| crystal | functional | remark | result |
|---|---|---|---|
| Ag(001) on PbO(001) (litharge structure) | ML-r2SCAN+rVV10 | this method failed a lab check | work of separation W_sep 0.57 J m⁻² |
| Ir(111) contact to 1L BiOCl | ML-r2SCAN+rVV10 with HSE06 band edges | this method failed a lab check | Schottky barrier Φn 0.27 eV |